formula; functional; remark; estimated Tauc band gap [eV]
glassy aluminum-indium-selenium (28 at.% Al, 24 at.% In and 48 at.% Se); ML-r2SCAN with HSE06's shift; "a learned potential made the glass; this method failed a lab check"; 1.55
glassy indium-germanium-selenium (44 at.% In, 15 at.% Ge and 41 at.% Se); ML-r2SCAN with HSE06's shift; "a learned potential made the glass; this method failed a lab check"; 0.48
glassy Si13.6Zr12.5La8.7O65.2; ML-r2SCAN with HSE06's shift; "a learned potential made the glass; this method failed a lab check"; 5.64
glassy Si24.8B6.5Zr3.1O65.6; ML-r2SCAN with HSE06's shift; "a learned potential made the glass; this method failed a lab check"; 6.32
glassy Te27.3In7.3O65.5; ML-r2SCAN with HSE06's shift; "a learned potential made the glass; this method failed a lab check"; 3.64
glassy silicon-antimony-tellurium (18 at.% Si, 37 at.% Sb and 45 at.% Te); ML-r2SCAN with HSE06's shift; "a learned potential made the glass; this method failed a lab check"; 0.65
glassy Ge16.5Ba13.5Ti4.6Bi3.8O61.5; ML-r2SCAN with HSE06's shift; "a learned potential made the glass; this method failed a lab check"; 4.40
amorphous As43Ge28Se29; ML-r2SCAN with HSE06's shift; "a learned potential made the glass; this method failed a lab check"; 0.91